Machine-learning estimates, not calculations

- zinc-blende GaAs, Sr substituting for Ga directly beside the N interstitial: surrogate HSE06 binding energy (positive if they attract) (Sr_Ga(-1) + N_i(0) → Sr_Ga–N_i(-1)) 0.34 eV
- quartz (SiO2) in P3221, F_O-Li_Si complex: ML-predicted HSE06 binding energy (positive if they attract) (F_O(+1) + Li_Si(0) → F_O–Li_Si(+1)) 2.57 eV
- alpha-quartz GeO2 in P3121, K_Ge-Nb_Ge pair: ML-predicted HSE06 E_B (neutral) 4.48 eV
- monoclinic HfO2 in P21/c, nearest-neighbour pair of Cr at an interstitial site and Ta on the Hf sublattice: estimated HSE06 complex binding energy for total charge +3 -0.29 eV
- silicon (Si), pair made of substitutional vanadium and substitutional S: ML-predicted HSE complex binding energy for S_Si× + vanadium_Si× -> (S_Si–vanadium_Si)× (positive if bound) 1.57 eV
- bulk 2H-WS2, interstitial Cu next to interstitial H: ML-HSE06 complex binding energy for total charge +2 -0.27 eV
- diamond (C), nearest-neighbour pair of interstitial Ni and Pd at a site normally held by C: ML-estimated HSE06 E_B (neutral) 2.66 eV
- monoclinic ZrO2, Ni_Zr substitutional defect next to an extra Cu atom between lattice sites: surrogate HSE06 pair binding energy at total charge +3 0.53 eV